Output of a DFT surrogate for real and hypothetical materials.

K5RbSiTe5Se2 (C2/m); ML-r2SCAN+SOC; valence spin splitting coefficient α 0.0000 eV Å
C13H14Cl2As2Zn (P2_1/m); ML-r2SCAN+SOC; valence spin splitting coefficient α 0.0000 eV Å
AgGaSe2 (silver selenogallate) (P-1); ML-r2SCAN+SOC; valence spin splitting coefficient α 0.0000 eV Å
C6H6BrZnNO3 (P-1); ML-r2SCAN+SOC; valence spin splitting coefficient α 0.0000 eV Å